| Compound | Space group | Method | Static dielectric constant |
|---|---|---|---|
| Ni3Ga4(PO4)6 | P-1 | ML-r²SCAN+U, with HSE06's ε∞ | 8.0 |